# ML estimates for possibly hypothetical materials (not simulated directly)

When a PdGa5/Ge (111) stack is calculated with ML-r2SCAN with HSE06 band edges (remark: this method failed a lab check), the Schottky barrier to the conduction band is 0.69 eV. We ran ML-r2SCAN with HSE06 band edges on a NbPt2/Ge (110) stack (remark: this method failed a lab check) and found that its Schottky barrier to the conduction band is 0.60 eV. We ran ML-r2SCAN with HSE06 band edges on HfGa2 on 4H-SiC(0001) (remark: this method failed a lab check) and found that its Schottky barrier to the conduction band is 1.08 eV. When a HfRh/InAs (001) stack is calculated with ML-r2SCAN with HSE06 band edges (remark: this method failed a lab check), the Schottky barrier to the conduction band is -0.45 eV. When a V3Pd/diamond (001) stack is calculated with ML-r2SCAN with HSE06 band edges (remark: this method failed a lab check), the Schottky barrier to the conduction band is 3.73 eV. When a PtTe2/GaAs (001) stack is calculated with ML-r2SCAN with HSE06 band edges (remark: this method failed a lab check), the Schottky barrier to the conduction band is 0.86 eV. We ran ML-r2SCAN with HSE06 band edges on ScSe on GaN(000-1) (remark: this method failed a lab check) and found that its Schottky barrier to the conduction band is 0.22 eV. We ran ML-r2SCAN with HSE06 band edges on Pt7Cu on α-Ga2O3(0001) (remark: this method failed a lab check) and found that its Schottky barrier to the conduction band is 1.72 eV. When LaC2 on Ge(110) is calculated with ML-r2SCAN with HSE06 band edges (remark: this method failed a lab check), the Schottky barrier to the conduction band is 0.52 eV. When a RuO2/Si (110) stack, with interfacial C is calculated with ML-r2SCAN with HSE06 band edges (remark: this method failed a lab check), the Schottky barrier to the conduction band is 0.46 eV. When a Ti3Ga/Ge (111) stack is calculated with ML-r2SCAN with HSE06 band edges (remark: this method failed a lab check), the Schottky barrier to the conduction band is 0.49 eV. When a LaOs2/SiGe (110) stack is calculated with ML-r2SCAN with HSE06 band edges (remark: this method failed a lab check), the Schottky barrier to the conduction band is 0.65 eV. When a V2C/CdZnTe2 (001) stack is calculated with ML-r2SCAN with HSE06 band edges (remark: this method failed a lab check), the Schottky barrier to the conduction band is 0.71 eV. When a Hf2Ga/AlGaSb2 (001) stack is calculated with ML-r2SCAN with HSE06 band edges (remark: this method failed a lab check), the Schottky barrier to the conduction band is 0.50 eV. When a VRh/InGaAs2 (001) stack is calculated with ML-r2SCAN with HSE06 band edges (remark: this method failed a lab check), the Schottky barrier to the conduction band is -0.02 eV. We ran ML-r2SCAN with HSE06 band edges on GdSi2 on BeTe(001) (remark: this method failed a lab check; 4f levels left out) and found that its Schottky barrier to the conduction band is 1.63 eV.